Estimates, from a fitted model

For each compound: ML-estimated thermal conductivity k [W/(m K)]; ML-estimated Debye temperature Θ_D [K]
Tl2ZnSnSe4: 0.54 160
Ni3Se2S6: 4.1 340
monoclinic Sr4NdB3O10 (#8): 1.4 400
cubic Si3B3.71Se0.198S0.022 (#227): 29 900
Cu2IrO4: 6.0 320
Sr2PI: 1.7 220
Na2ZrTeO6: 3.7 580
MgSnAs2: 5.6 270
orthorhombic Os3I7 (#33): 1.6 120
Cu0.6Ni0.4S: 5.5 310
AgCr1.5Sn0.5S4: 1.1 260
NaPd2ICl4: 1.2 150
Rb0.06Cs2.94As11: 0.9 130
TaCr3Se8: 3.1 230
Na4GePb2Se8: 0.50 160
CrSnSe3: 1.6 210